At the ML-r2SCAN+rVV10 level, Si11H16NO5As [P21] shows a hole mass of 4.2 m0.
At the ML-r2SCAN+U level, ZnSiWO6 [P-31c] shows a hole mass of 2.07 m0.
According to ML-r2SCAN+rVV10, TlInSn2Br6 [R3, No. 146] has a hole mass of 1.48 m0.
According to ML-r2SCAN, La5Mg3Zn2Ag5Te6S9 [P-1, No. 2] has a hole mass of 0.70 m0.
According to ML-r2SCAN, NaScB2O5 [P21/c] has a hole mass of 5.2 m0.
At the ML-r2SCAN+rVV10 level, TlCs4YO2Se [P-1, No. 2] shows a hole mass of 1.88 m0.
At the ML-r2SCAN level, Cu3As4O6H6 [Cm] shows a hole mass of 3.3 m0.
At the ML-r2SCAN+rVV10 level, Li(XeF2)3(AsF6) [P2_1, No. 4] shows a hole mass of 16.0 m0.
According to ML-r2SCAN+U, GaAs3O6 [R-3c, No. 167] has a hole mass of 2.92 m0.
At the ML-r2SCAN+rVV10 level, CsKLiAs [C2, No. 5] shows a hole mass of 2.64 m0.
At the ML-r2SCAN level, Ga2Si2Ag4B2Te9 [Pm, No. 6] shows a hole mass of 0.42 m0.
At the ML-r2SCAN+rVV10 level, Ga2Si5O13 [C2/c, No. 15] shows a hole mass of 6.2 m0.
According to ML-r2SCAN+rVV10, KMgZnCl5 [C2/c, No. 15] has a hole mass of 3.9 m0.
According to ML-r2SCAN+U, CAlUO6 [P42nm] has a hole mass of 23.2 m0.
At the ML-r2SCAN level, CsLi2PS4 [I-42m, No. 121] shows a hole mass of 1.88 m0.
At the ML-r2SCAN+rVV10 level, K3Ge5Cl3F10 [Cmcm, No. 63] shows a hole mass of 2.68 m0.